# Approximate values from a learned model for known or invented materials

Formula & Space group & Method & Remark & Result \\
\hline
HfCuSiGa(001) surface & P4/nmm, no. 129 & ML-RPBE & - & adsorption energy of CH3 by RPBE 0.6 eV \\
melt-quenched amorphous Te-Ge-Si-Ga (22 at.% Ge, 6 at.% Si and 3 at.% Ga, balance Te) & - & ML-r2SCAN+D3 & a learned potential made the glass & estimated gap without tail states 1.0 eV \\